Learned estimates of DFT results for real and hypothetical materials (not simulated directly)

SrLaMg2Ga2P5 in P21/m, Sr migration by the vacancy mechanism, charge: 2, path: the easiest by ML-HSE06 on a learned potential's paths -> E_m 1.39 eV
tricalcium aluminate (Ca3Al2O6) in I4/mmm, #139, interstitial Ca (Ca_i) diffusion, ion charge: 2, path: the easiest by ML-r2SCAN on a learned potential's paths -> E_m 0.70 eV
MgCd7Te8 in F-43m, Cd migration by the vacancy mechanism, charge: 2, path: the easiest by ML-HSE06 on a learned potential's paths -> E_m 0.97 eV
willemite-type zinc germanate, V_Zn migration, ion charge: 2, path: the easiest by ML-HSE06 on a learned potential's paths -> E_m 0.72 eV
Li3LuN2 in Ia-3, #206, V_Li migration, ion charge: 3, path: the easiest by ML-r2SCAN on a learned potential's paths -> E_m 0.60 eV
Al2Cu in I4/mmm, #139, V_Al migration, path: the easiest by ML-r2SCAN on a learned potential's paths -> E_m 0.45 eV
Bi3YO6 in Ia-3, #206, interstitial O (O_i) diffusion, ion charge: -2, path: the easiest by ML-r2SCAN on a learned potential's paths -> E_m 1.11 eV
SiAsSe in P21/c, #14, V_Si migration, ion charge: 2, path: the easiest by ML-r2SCAN+rVV10 on a learned potential's paths -> E_m 1.04 eV
V4Ge9Ru3 in P4bm, Ru migration by the vacancy mechanism, path: the easiest by ML-r2SCAN on a learned potential's paths -> E_m 2.87 eV
CuFe2O3 in R-3m, #166, V_Fe migration, ion charge: 2, path: the easiest by ML-HSE06 on a learned potential's paths -> E_m 0.85 eV
CoGeO2 in R-3m, #166, V_O migration, path: the easiest by ML-r2SCAN+U on a learned potential's paths -> E_m 1.90 eV
Sr2Sn in Fm-3m, #225, V_Sr migration, ion charge: 2, path: the easiest by ML-r2SCAN on a learned potential's paths -> E_m 0.53 eV
cobalt monoboride (CoB) in Cmcm, #63, interstitial B (B_i) diffusion, path: the easiest by ML-r2SCAN on a learned potential's paths -> E_m 1.37 eV
Ir7Bi4Te4 in C2/m, #12, interstitial Te (Te_i) diffusion, path: the easiest by ML-r2SCAN on a learned potential's paths -> E_m 0.75 eV
Sr2TePd2O7 in P-421m, #113, V_Sr migration, ion charge: 2, path: the easiest by ML-r2SCAN+U on a learned potential's paths -> E_m 1.39 eV
MgNi5 in P6/mmm, Ni migration by the interstitial mechanism, path: the easiest by ML-r2SCAN on a learned potential's paths -> E_m 0.49 eV